## Pnma YAlO3(001) on R-3m BaGeF6(10-10)
ML-r2SCAN+rVV10 results
remark: this method failed a lab check
work of separation (WoS): 1.00 J/m^2

## V3B4(110) on RbHgF3(100)
ML-r2SCAN+rVV10 results
remark: this method failed a lab check
work of separation (WoS): 2.92 J/m^2

## CuInS2(110) on BaTiF6(01-12)
ML-r2SCAN+rVV10 results
remark: this method failed a lab check
work of separation (WoS): 0.45 J/m^2

## NbTe2(20-1) on AgYSe2(100) (P-421m)
ML-r2SCAN+rVV10 results
remark: this method failed a lab check
work of separation (WoS): 0.25 J/m^2

## NaCl(100) on NdScO3(100)
ML-r2SCAN+rVV10 results
remark: this method failed a lab check
work of separation (WoS): 0.61 J/m^2

## I41md TaP(103) on Cmc21 MoP2(010)
ML-r2SCAN+rVV10 results
remark: this method failed a lab check
work of separation (WoS): 1.76 J/m^2

## Imm2 Cu2SnTe3(010) on C2/m As2Te3(100)
ML-r2SCAN+rVV10 results
remark: this method failed a lab check
work of separation (WoS): 0.22 J/m^2

## YPtSb(110) on ZnO(11-20)
ML-r2SCAN+rVV10 results
remark: this method failed a lab check
work of separation (WoS): 1.48 J/m^2